Machine-learning estimates for possibly hypothetical materials.

[ML-r²SCAN+U and HSE06] CdCoTeO6 (space group C2, No. 5): highest thickness-shear piezoelectric coupling K² = 2.1 %